# ML estimates for known or invented materials (not calculations)

With ML-r2SCAN+rVV10, we obtain for ordered Ba1.5Ca0.5Ge (P21/m) a bulk modulus B_0 of 27 GPa. Calculations on amorphous In5Se72Te23 with ML-r2SCAN with HSE06's shift (remark: a learned potential made the glass; this method failed a lab check) yield a predicted Tauc band gap of 0.9 eV.